# Approximate values from a learned model (not first-principles results)

ML-DFT (r2SCAN) gives GaAg₆Ca (R3̄m) an elastic tensor component C33 of 107 GPa.

ML-r2SCAN+rVV10 gives Sr₄N₂BrCl (R3̄m) a vibrational free energy F_vib at T = 100 K of 28.5 meV/atom.

ML-DFT (r2SCAN) gives Si5O4Se6 (C2221) a Young's modulus of elasticity of 25.4 GPa.

ML-DFT (r2SCAN) gives Sn₅ScHfSr₄Ge₂ (P4mm) a −ε_1/ε_2 at 633 nm of 0.10.

ML-r2SCAN+rVV10 gives the orthorhombic RuP₂(010)/cubic BaSnO₃(110) interface an interface dipole of 0.57 eV.

ML-r2SCAN+rVV10 gives BiGa₂La (P4/mmm) a longitudinal acoustic velocity of 3.59 km s⁻¹.

ML-DFT (r2SCAN) predicts that disilver trioxide (Fdd2) has a maximum longitudinal g coefficient of 33 mV m/N.

ML-DFT (r2SCAN) gives a neutral yttrium-site vacancy (V_Y) in ZrY₂ (C2/m) (Y-rich) a change in total magnetic moment of 0.06 μ_B.

ML-DFT (r2SCAN) gives Ni₃CrP₄ (Pm) a Debye temperature θ_D of 552 K.

ML-DFT (r2SCAN) gives barium monogermanide (Cmcm) a ZPVE of 18.5 meV/atom.

ML-DFT (r2SCAN) predicts that Ga₂SiO₅ (Pnnm) has a vibrational free energy F_vib at T = 50 K of 84.5 meV/atom.

ML-DFT (r2SCAN) gives VSc₃N₄ (Cmmm) a mean ε2 over 800–2500 nm (interband only, no Drude term) of 12.1.